Rough figures, taken from calculations and perturbed at random

Crystal  Space group  Case  Functional  Remark  Result
4H-silicon carbide  -  interstitial vanadium diffusion, doubly positive, unpaired electrons: 3  approximate HSE06  -  migration barrier (within the (0 0 1) plane) 3.67 eV
hafnia  Pca2₁  oxygen monovacancy next to a titanium substitutional on hafnium  approximate HSE06  -  transition level below conduction band (-1/-2) 1.28 eV
wurtzite gallium nitride  -  vacancy-assisted diffusion of substitutional calcium on gallium sites, net charge -4  approximate r2SCAN  The guest and the vacancy have formal charges of one sign, so they may repel, and be kept together only by the definition  migration barrier (within the (0 0 1) plane) 2.4 eV
α-aluminum oxide  R-3c  yttrium substitutional on aluminum next to a gallium substitutional on aluminum  approximate HSE06  -  binding energy (positive if they attract) (Ga_Al(0) + Y_Al(+1) → Ga_Al–Y_Al(+1)) 0.54 eV
monoclinic ZrO2  P21/c  Al on Zr's site next to Sc on Zr's site  approximate HSE06  -  binding energy (positive if they attract) (Al_Zr(-1) + Sc_Zr(-1) → Al_Zr–Sc_Zr(-2)) -0.22 eV
diamond-cubic silicon  -  interstitial chromium (Crᵢ) diffusion, singly positive, unpaired electrons: 5  approximate r2SCAN  -  migration barrier (in all three dimensions) 1.04 eV
ordered Hf₀.₅Zr₀.₅O₂  Pc  gallium substitutional on hafnium next to an aluminum substitutional on hafnium, ordered mixed crystal  approximate HSE06  the host may rearrange around Al_Hf–Ga_Hf(0)  transition level above valence band (0/-2) 0.93 eV
wurtzite ZnO  P63mc  Cl on O's site next to a vacancy of Zn  approximate HSE06  -  binding energy (positive if they attract) (Cl_O(+1) + v_Zn(0) → Cl_O–v_Zn(+1)) 1.11 eV
hexagonal lanthana  P-3m1  hydrogen interstitial next to an aluminum substitutional on lanthanum  approximate HSE06  -  binding energy (positive if they attract) (Al_La(0) + H_i(+1) → Al_La–H_i(+1)) 0.91 eV
cubic diamond (carbon)  -  substitutional phosphorus atom next to a substitutional phosphorus atom  approximate HSE06  P_C–P_C(-2) has rearranged away from the named sites; the host may rearrange around P_C–P_C(-2)  binding energy (positive if they attract) (P_C(0) + P_C(0) + 2 e⁻ → P_C–P_C(-2)) 3.86 eV
β-Ga2O3  C2/m  Ca on Ga's site next to Mg on Ga's site  approximate HSE06  the host may rearrange around Ca_Ga–Mg_Ga(+1)  transition level above valence band (+1/0) 0.83 eV
B1 magnesium oxide  -  oxygen monovacancy next to a titanium substitutional on magnesium  approximate HSE06  Ti_Mg–v_O(+4) may not be converged  binding energy (positive if they attract) (Ti_Mg(+2) + v_O(+2) → Ti_Mg–v_O(+4)) -1.71 eV